Predictions of a model fitted to DFT for known or invented materials (not simulated directly)

compound  space group  method  estimated band gap [eV]
Li2CoSn5  I-42d  ML-r2SCAN  0.0